formula & functional & remark & E$_c$ − E$_F$ at the interface [eV] \\
\hline
film of TiPt$_8$ on O-terminated diamond(100) & ML-r2SCAN with HSE06 band edges & this method failed a lab check & 3.10 \\
film of RhBi on ZnO(10$\bar{1}$0) & ML-r2SCAN with HSE06 band edges & this method failed a lab check & 0.14 \\